Surrogate-model predictions

Task: estimate the surrogate r2SCAN+rVV10 result for hexagonal VP(10-10) with a tetragonal TaMoN(001) overlayer.
Answer: work of separation (WoS) 1.48 J m-2

Task: estimate the surrogate r2SCAN+rVV10 result for Hf-ended orthorhombic perovskite-structured SrHfO3(101) with a Pb(001) overlayer (remark: this method failed a lab check: a work of adhesion's change between two substrates).
Answer: interfacial cleavage energy 0.66 J m-2

Task: estimate the surrogate r2SCAN+rVV10 result for cubic BeS(110) with an orthorhombic WP2(111) overlayer (remark: this method failed a lab check: work of separation).
Answer: work of separation (WoS) 0.69 J m-2

Task: estimate the surrogate r2SCAN+rVV10 result for hexagonal Zr3Al3C5(0001) with a hexagonal Pt2Ge(11-21) overlayer.
Answer: work of separation (WoS) 3.35 J m-2

Q: What does surrogate r2SCAN+rVV10 give for tetragonal CaWO4(112) with a trigonal TiTe2(0001) overlayer (remark: this method failed a lab check: work of separation)?
A: The work of separation (WoS) is 0.25 J m-2.

Task: estimate the surrogate r2SCAN+rVV10 result for rhombohedral Sb2TeSe2(0001) with a tetragonal Ti5Se4(100) overlayer (remark: this method failed a lab check: work of separation).
Answer: work of separation (WoS) 0.33 J m-2

Task: estimate the surrogate r2SCAN+rVV10 result for cubic HfIr3(110) with a cubic TiW(110) [bcc (110)] overlayer.
Answer: work of separation (WoS) 5.95 J m-2

Q: What does surrogate r2SCAN+rVV10 give for tetragonal ZrAl3(001) with an orthorhombic BiTi8O7(010) overlayer?
A: The work of separation (WoS) is 2.04 J m-2.